Rough figures, taken from calculations and perturbed at random.

With approximate HSE06 hybrid DFT, the migration barrier (along [0 1 0]) for Au_i migration in β-Ga2O3 (No. 12, q=+1) is 0.8 eV.
The approximate r2SCAN+rVV10 number for the work of separation of tetragonal BaHCl(001) on tetragonal MnF2(100) is about 1.05 J/m².
At the approximate r2SCAN+rVV10 with HSE06 band edges level, the electron barrier for monolayer TiS3 on Pt(111) (remark: this method failed a lab check: a barrier's change between two contacts, against spectra) is about 0.4 eV.
According to approximate HSE06 hybrid DFT, the binding energy (positive if they attract) (between neutral defects) for a F–Si defect pair (F_O–Si_Hf) in zircon-type HfSiO4 equals 2.62 eV.
Using approximate HSE06 hybrid DFT, we find that the transition level above valence band (+1/0) for a Sc–vacancy defect pair (Sc_Zr–V_O) in monoclinic ZrO2 (No. 14) is about 4.37 eV.
If you need the hole barrier from the lower sheet into the upper for a HfSe3/ZrS2 van der Waals heterostructure (remark: this method failed a lab check: barrier for holes), approximate r2SCAN+rVV10 with HSE06 band edges gives -1.12 eV.
The predicted metastable transition level above valence band (+6/+5) for a C-on-O substitution in monoclinic ZrO2 (No. 14) (remark: C_O(+6) may not be converged), using approximate HSE06 hybrid DFT, is about 3.36 eV.
Based on approximate r2SCAN (VASP, relaxed), the shift of the electron barrier for P for Si in plane 5 (site 1, with 1 Ge and 3 Si as neighbours) at a contact of amorphous Ti0.62(Si,Ge)0.38 on Si0.5Ge0.5, sample 3 is estimated at about -0.83 eV.
The approximate HSE06 hybrid DFT data give the segregation energy (from the interior of Si0.5Ge0.5) for the Si0.5Ge0.5/Ge(001) heterojunction with an interfacial Ge or Si atom replaced by Tl (1.55×10¹⁴ per cm²) (remark: the alloy is an ordered stand-in) as about -0.25 eV.
Result for Ru2Si/Si(100), with interfacial Sr (remark: this method failed its lab check), approximate r2SCAN with HSE06 band edges level, electron barrier: about -0.07 eV.
The entry for a BiTeI/MoSe2 van der Waals heterostructure (remark: this method failed a lab check: barrier for holes) records the approximate r2SCAN+rVV10 with HSE06 band edges hole barrier from the lower sheet into the upper as about 0.51 eV.
The predicted binding energy (positive if they attract) (v_W(-2) + H_i(+1) → v_W–H_i(-1)) for a vacancy–H defect pair (V_W–H_i) in tungstenite (WS2) (No. 194), using approximate HSE06 hybrid DFT, is about 2.10 eV.
With approximate r2SCAN (VASP, relaxed), the shift of the electron barrier for Sb for Si in plane 4 (site 3, with 4 Si as neighbours) at a contact of amorphous Ni0.50Si0.50 on Si, sample 4 is -0.97 eV.
Property: electron barrier from the first layer into the second; system: the Sr0.5Pb0.5Sn0.5Ti0.5O3/PbTiO3 heterojunction on PbTiO3(001) (remark: this method failed a lab check: barrier for electrons); approximate dielectric-dependent hybrid with spin–orbit coupling value: -1.26 eV.
